Source of all values: a machine-learned model estimating the named method's output, not calculations or measurements. Some random noise has been added.

For a complex of the Ni interstitial and an extra Zr atom between lattice sites at nearest-neighbour separation in InP, we find the ML-predicted HSE06 binding energy (drop in energy from two distant neutral defects to one neutral pair) to be about 0.8 eV.
The ML-predicted HSE06 result for the complex binding energy (sum of the two neutral formation energies minus that of the neutral pair) of Sb substituting for Si and C at an interstitial site in adjacent positions in the SiO2 lattice is 3.68 eV.
The ML-predicted HSE06 number for the defect-pair binding energy (all species neutral, positive for attraction) of the nearest-neighbour pair of Ga occupying one Si site and Bi substituting for O in orthorhombic Si2N2O is 2.24 eV.
Going by ML-predicted HSE06, the defect-defect binding energy for the Fe_Si substitutional defect with the Se-on-O substitution as its nearest neighbour in ZrSiO4 (remark: all defects neutral) should be about 1.8 eV.
The table lists the ML-predicted HSE06 complex binding energy (sum of the two neutral formation energies minus that of the neutral pair) for the nearest-neighbour configuration of the Pd_i defect and the Co_i defect in bulk 2H-MoS2 as 1.2 eV.
[ML-predicted HSE06] The pair binding energy (neutral charge states, negative if unbound) for As on the O sublattice as a nearest neighbour of Pt on the Si sublattice in SiO2 (P3221) is 4.50 eV.
The predicted binding energy (cost of moving the two defects far apart, all species neutral) for monolayer MoTe2 with O occupying one Mo site sitting right next to an adsorbed S atom, using ML-predicted HSE06, is 1.17 eV.
At the ML-predicted HSE06 level, the neutral complex binding energy for a defect pair in anatase TiO2 with the Al_i defect next to the Hf-on-Ti substitution is 1.04 eV.
The ML-predicted HSE06 number for the defect binding energy (pair and separate parts all uncharged, positive means bound) of the nearest-neighbour pair of B substituting for C and Zn at a site normally held by C in diamond is about 1.6 eV.
Our ML-predicted HSE06 estimate of the defect-defect binding energy for a complex of one H atom in an interstitial position and Mg substituting for Y at nearest-neighbour separation in bixbyite Y2O3 (remark: all defects neutral) is 5.0 eV.
As for a defect pair in ZnO with Ta occupying one Zn site next to a single Sb atom replacing O (remark: all defects neutral), the pairwise binding energy with ML-predicted HSE06 comes out at 1.57 eV.
The table lists the ML-predicted HSE06 binding energy (neutral pair relative to its separate neutral parts, positive if bound) for the first-neighbour pair formed by the H-on-O substitution and Cl at a site normally held by O in α-Al2O3 as 3.3 eV.
ML-predicted HSE06 | Si substituting for N and one Cd atom in place of a host Al atom on neighbouring sites in AlN (P63mc) | binding energy (energy released when two neutral defects form a neutral pair) | 2.3 eV
In this work, the pair binding energy (energy of the isolated neutral defects minus that of the neutral pair) for zinc-blende GaAs containing Hf on the Ga sublattice and an extra Cl atom between lattice sites as nearest neighbours at the ML-predicted HSE06 level is about 2.0 eV.
With the ML-predicted HSE06 functional, the association energy (energy released on pairing, with all species neutral) for the Au_i defect adjacent to one Pd atom in place of a host Si atom in hafnon, HfSiO4 works out to about 3.7 eV.
Evaluating the complex binding energy (sum of the two neutral formation energies minus that of the neutral pair) for an interstitial vanadium atom and the Sb-on-O substitution in adjacent positions in the hafnon, HfSiO4 lattice with ML-predicted HSE06 gives 4.5 eV.
